Machine-learning estimates, not calculations

We ran estimated r2SCAN on vacancy-mediated iodine diffusion on the carbon sublattice in 4H-SiC (-1 charge state) and found that its migration barrier is 4.84 eV. When I on N's site next to Sc on Ga's site in wurtzite GaN (space group P63mc) is calculated with ML-HSE06, the binding energy for I_N⁺² + Sc_Ga⁰ -> (I_N–Sc_Ga)⁺² (positive = bound) is 0.24 eV. We ran surrogate HSE06 on Mg on Hf's site next to W on Hf's site in HfO2 (space group Pca21) (remark: shallow levels aren't counted) and found that its (−6/−8) transition level above the valence band is 5.98 eV.